Estimated by a model fitted to DFT

Calculations on I-42d CuInSe2(110)/C2/m BiSe2(100) with ML-predicted r²SCAN+rVV10 yield a work per unit area to separate the interface into two free surfaces of 0.7 J/m^2.
With ML-predicted r²SCAN+rVV10, we obtain for the Bi(0001)/TiO2(001) (anatase structure) interface (remark: this method failed a lab check: a work of adhesion's change between two substrates) a reversible work per unit area to separate the interface into two free surfaces of 0.34 J/m^2.
Calculations on Fm-3m NbC(100) on Pnma Ni2Ge(001) with ML-predicted r²SCAN+rVV10 yield a work per unit area to separate the interface into two free surfaces of 2.76 J/m^2.
Calculations on P42/mnm MoO2(101)/Fm-3m CoSi2(111) with ML-predicted r²SCAN+rVV10 yield a work per unit area to separate the interface into two free surfaces of 2.08 J/m^2.